Calculated results with some random noise added

Compound  System  Method  Energy of the -1/-2 transition below the conduction band bottom [eV]
m-HfO2  Lu in place of one Hf atom paired with Ta substituting for Hf  approximate HSE06  0.08